Learned estimates of DFT results for materials that may not exist

compound, space group, theory, room-temperature resistivity [uOhm cm]
La2Zn5In, R-3m, ML-r2SCAN, 70
Ta2ReOsRu3, Imma, ML-r2SCAN, 40.1